Y3Pd20Ge6 [Fm-3m, No. 225]
functional: ML-r2SCAN
plasma energy ħω_p (r2SCAN): 2.97 eV

non-crystalline Al0.47Si0.41Y0.12O1.705
functional: an ML model of a learned potential
mass density (ρ): 2.88 g/cm^3

Cu3NbO4 [P-43m, No. 215], O self-interstitial (O_i)
functional: ML-r2SCAN+rVV10 with HSE06 band edges
remark: further charges may be stable
acceptor ionization energy (0/1−): 0.83 eV

aluminum(001) deposited on MnP-type iridium monosilicide (010)
functional: ML-r2SCAN+rVV10
remark: this method failed a lab check
interfacial work of separation: 3.27 J m⁻²